Machine-learning estimates, not calculations

| Crystal | Theory | Remark | Work of interfacial separation [J/m2] |
|---|---|---|---|
| cubic LaSe (100)/cubic YSe (100) interface | ML-r2SCAN+rVV10 | - | 0.6 |
| Fm-3m ScAs(100) on P63/mmc MoSe2(0001) | ML-r2SCAN+rVV10 | this method failed a lab check: work of separation | 0.4 |
| tetragonal TaP (103)/fluorite-type PrH2 (110) interface | ML-r2SCAN+rVV10 | - | 1.7 |
| hexagonal TaB2 (10-11)/cubic CoCr2O4 (110) interface | ML-r2SCAN+rVV10 | this method failed a lab check: work of separation | 1.8 |
| hexagonal Nb2GaC (0001)/CsCl-type HoHg (110) interface | ML-r2SCAN+rVV10 | - | 3.3 |
| Fd-3m PrMg2(111) on P-3m1 ZrS2(0001) | ML-r2SCAN+rVV10 | this method failed a lab check: work of separation | 1.9 |
| tetragonal Nb3B2 (100)/orthorhombic NiSi (011) interface | ML-r2SCAN+rVV10 | - | 4.4 |
| trigonal Te (10-10)/anti-Ruddlesden-Popper Ca4P2O (001) interface | ML-r2SCAN+rVV10 | - | 0.9 |
| monoclinic TaSb2 (001)/orthorhombic SrH2 (100) interface | ML-r2SCAN+rVV10 | this method failed a lab check: work of separation | 2 |
| rhombohedral Sb (0001)/cubic YB6 (111) interface | ML-r2SCAN+rVV10 | - | 0.6 |
| cubic AlSb (100)/orthorhombic AlO2H (100) interface | ML-r2SCAN+rVV10 | - | 0.6 |
| perovskite GdGaO3 (110)/rhombohedral Sr3P2O8 (0001) interface | ML-r2SCAN+rVV10 | - | 1.6 |